We used a machine-learned model to estimate what the named method would give for every value below; these are not calculations or measurements. Some random noise has been added.

In the case of the Sb_Si substitutional defect placed at the Ni$_{2}$Si-on-SiGe(110) interface (remark: an idealized interface), the bulk-to-interface transfer energy (dopant energy at the best interface site minus that in the semiconductor) from ML-predicted r²SCAN is -0.8 eV.
For the Sb4V complex in elemental silicon after capturing one O atom in an interstitial position, we find the ML-predicted HSE06 sequential binding energy (energy with which the preformed neutral cluster holds one further neutral interstitial) to be 0.73 eV.
For the association energy for neutral pair from neutral constituents (energy released on pairing) for a manganese–bromine defect pair (Mn_Ge–Br_Si) in zinc-blende Si0.5Ge0.5 (alloy with ordered site occupancy), the ML-predicted HSE06 value is about 2.1 eV.
Evaluating the total vacancy-dopant binding energy for the dopant-decorated vacancy ZnBeV in diamond cubic Si (Fd-3m) (remark: all defects neutral) with ML-predicted HSE06 gives 3.3 eV.
ML-predicted r²SCAN puts the relaxed film-substrate work of separation for the Tl(0001)-on-B-terminated TaB$_{2}$(0001) interface carrying S at 8.1 atoms per nm² (remark: not checked against measurements) at about 0.38 J/m^2.
When one Mg atom in place of a host Ge atom at the Zr (hcp)/Ge(100) interface (remark: an idealized interface) is treated with ML-predicted r²SCAN, the bulk-to-interface segregation energy is -2.67 eV.
The ML-predicted HSE06 prediction for the E_b (> 0 is attractive) for neutral defects of carbon in an interstitial position neighboring manganese in an interstitial position in 2H-MoS2 (P63/mmc) is 1.2 eV.
For the interface between Sb(0001) and CoSi(001) containing N impurities at 7.8e14 cm⁻² (remark: this method has passed no lab check, and failed one on pairs that react), the ML-predicted r²SCAN+rVV10 relaxed work of separation (impurity left on the energetically preferred surface) is 0.6 J/m^2.
The predicted incremental interstitial binding energy for the complex formed when an extra Pd atom between lattice sites joins a monovacancy with four Ga substituted in its first shell in Si (remark: all defects neutral), using ML-predicted HSE06, is 2.8 eV.
The short answer is that the ML-predicted HSE06 binding energy for Ga on the W sublattice with the In-on-W substitution as its nearest neighbour in ML WS$_{2}$ (remark: all defects neutral) is 1.1 eV.
The ML-predicted r²SCAN+rVV10 data give the relaxed work of separation for an overlayer of Ir(111) on Ru-terminated RuSi(111) with B impurities at 1.1e15 cm⁻² at the buried interface (remark: this method has passed no lab check, and failed one on pairs that react) as about 4.6 J/m^2.
The predicted segregation energy (negative when the best interface site is more stable than a site inside the semiconductor) for Al on a host lattice site at the plane of contact between Ti$_{5}$Ge$_{3}$ and SiGe(110) (remark: an idealized interface), using ML-predicted r²SCAN, is -0.67 eV.
ML-predicted r²SCAN puts the relaxed work of adhesion for the Fe(110)/MoB(112) interface after the addition of 6.9 atoms/nm² of C (remark: not checked against measurements) at 3.7 J/m^2.
For the binding energy (positive if they attract) (between neutral defects) for Zn on Ge's site next to Zr on Ge's site in diamond-cubic Ge (Fd-3m), the ML-predicted HSE06 value is 0.50 eV.
The interstitial detachment energy (cost of moving the added interstitial far from the cluster, all species neutral) that ML-predicted HSE06 assigns to an interstitial Pt atom added to a monovacancy with four As substituted in its first shell in Si is 2.3 eV.
